Formula, Symmetry, Functional, Remark, Result
C6H3Br3N2, No. 29, ML-r2SCAN+rVV10, -, mh* 5.2 m0
Pa2Nb3VO14, No. 44, ML-DFT (r2SCAN), -, static k value 45.4
In0.1875Ga0.8125Sb/In0.875Ga0.125As0.6875Sb0.3125 grown on AlSb(110), -, ML-HSE06+SOC, this method failed a lab check, conduction band offset of In0.875Ga0.125As0.6875Sb0.3125 with respect to In0.1875Ga0.8125Sb -0.69 eV
Mg15Sc2Al3Ag22, No. 1, ML-DFT (r2SCAN), -, bulk modulus B0 75 GPa
CaGd6RuO11, No. 123, ML-DFT (r2SCAN), without LO-TO splitting, top zone-centre optical mode 612 cm-1
MgNi6Ag5, P-3m1, ML-DFT (r2SCAN), -, estimated bandgap 0.00 eV
Na3NbS4, No. 62, ML-r2SCAN+rVV10, -, mh* 2.22 m0
Ti(0001) on RuO2(110) (rutile structure), -, ML-r2SCAN+rVV10, this method failed a lab check, ideal work of separation (W_sep) 6.02 J m⁻²